Calculated results with some random noise added

α-Al2O3, (F_O–V_O) defect complex
functional: approximate HSE06
remark: F_O–v_O(-2) has rearranged away from the named sites
E(-/2-) - E_VBM: 7.53 eV

HfZrO4 [Pc], vacancy of Hf next to interstitial H, an ordered alloy
functional: approximate HSE06
remark: the host may rearrange around v_Hf–H_i(+2); a lower state of v_Hf–H_i(+2) may be missing; the host may rearrange around v_Hf–H_i(+1)
E(2+/+) - E_VBM: 0.65 eV

4H-SiC, silicon-vacancy-assisted migration of silicon-site gallium, q=-1, unpaired electrons: 2
functional: approximate r2SCAN
migration barrier within the (0 0 1) plane: 4.86 eV

Si, (Al_Si–In_Si) defect complex
functional: approximate HSE06
Eb (Al_Si (q = -1) + In_Si (q = 0) + h⁺ ⇌ (Al_Si-In_Si) (q = 0), positive if bound): 1.3 eV

β-Ga2O3 [C2/m], N on O's site next to interstitial H
functional: approximate HSE06
remark: N_O–H_i(+5) may not be converged
Eb (N_O (q = +4) + H_i (q = +1) ⇌ (N_O-H_i) (q = +5), positive if bound): -1.25 eV